Machine-learning estimates, not calculations

ML-r2SCAN gives the interstitial Cu atom [0] in ZnS (zinc-blende) a migration barrier of 0.38 eV.
ML-predicted HSE06 predicts that the nearest-neighbour pair of the N vacancy and As at a site normally held by N in 2H-AlN has a binding energy of the complex formed via As_N(0) + v_N(-1) → As_N–v_N(-1) of 1.26 eV.